Machine-learning estimates for known or invented materials (not calculations).

copper nickel germanide (Cu2NiGe) (#139) was studied in ML-r2SCAN, quasi-harmonic to first order, where its r2SCAN-calculated average linear thermal expansivity at T = 300 K equals 17.5 ppm/°C. Within ML-r2SCAN, quasi-harmonic to first order, GaSiNi4 (P321) is found to have a r2SCAN-calculated average linear thermal expansivity at T = 300 K of 11.7 ppm/°C. C2H10AlN (#14) was studied in ML-r²SCAN, where its α_V/3 at 300 K equals 29.1 ppm/°C. MgMnZnNiTe4 (#1) was studied in ML-r2SCAN+rVV10, quasi-harmonic to first order, where its r2SCAN-calculated average linear thermal expansivity at T = 300 K equals 6.3 ppm/°C. Within ML-r²SCAN, Cs9BaSc3Nb8O30 (P63mc) is found to have an α_V/3 at 300 K of 12.2 ppm/°C. Within ML-r²SCAN, gallium silicide (Ga6Si5) (#167) is found to have an α_V/3 at 300 K of 9.3 ppm/°C. Within ML-r²SCAN, gadolinium aluminum oxide (Gd2Al4O9) (#55) is found to have an α_V/3 at 300 K of 5.3 ppm/°C. Rb3KLi2Co2F12 (#224) was studied in ML-r2SCAN, quasi-harmonic to first order, where its r2SCAN-calculated average linear thermal expansivity at T = 300 K equals 35.1 ppm/°C. Hf3Ni2Sb3Pd (#160) was studied in ML-r²SCAN, where its α_V/3 at 300 K equals 9.2 ppm/°C. GaSiGeAsS7 (#19) was studied in ML-r2SCAN, quasi-harmonic to first order, where its r2SCAN-calculated average linear thermal expansivity at T = 300 K equals 15.1 ppm/°C. intermetallic Zn2Ir3 (#63) was studied in ML-r²SCAN, where its α_V/3 at 300 K equals 9.5 ppm/°C. intermetallic Pd3Al (#140) was studied in ML-r²SCAN, where its α_V/3 at 300 K equals 12.3 ppm/°C. Within ML-r2SCAN+rVV10, W2SeS3 (#156) is found to have an α_V/3 at 300 K of 6.9 ppm/°C. Bi25BO40 (#195) was studied in ML-r2SCAN, quasi-harmonic to first order, where its r2SCAN-calculated average linear thermal expansivity at T = 300 K equals 14.8 ppm/°C. Within ML-r2SCAN+rVV10, quasi-harmonic to first order, thorium cobalt antimonide (Th4Co3Sb10) (#60) is found to have a r2SCAN-calculated average linear thermal expansivity at T = 300 K of 11.0 ppm/°C. HBO2 (#9) was studied in ML-r2SCAN, quasi-harmonic to first order, where its r2SCAN-calculated average linear thermal expansivity at T = 300 K equals 8.9 ppm/°C.